compound  symmetry  method  estimated Eg [eV]
Sc7Si4Ag3Sn3S23  P1  ML-DD-r2SCANH with spin-orbit coupling  2.45
C6H14Cl4N4  P2/c  ML-HSE  4.93
Hg5H2  C2/m  ML-HSE  0.00
Hg2SnSiAs4  I-4  an ML model of an optimally tuned hybrid with spin-orbit coupling  0.07
Ti2Sn4TeSe2O18  P1  ML-DD-r2SCANH with spin-orbit coupling  3.60
Ba2Ge2Se5  Pnma  ML-DD-r2SCANH with spin-orbit coupling  2.33
cerium ruthenium nitride CeRuN2  P3m1  ML-HSE  0.03
Na-Sn-Bi compound Na4Sn2Bi5  P2/m  ML-HSE  0.00
Sr3MgGe5O14  P321  ML-HSE  5.06
FrScBr3Cl3  P-1  ML-HSE  3.13
yttrium niobium cobalt arsenide YNbCo2As2  P1  ML-GW (G0W0@r2SCAN)  0.97
CaGaSnH  P3m1  ML-HSE  0.77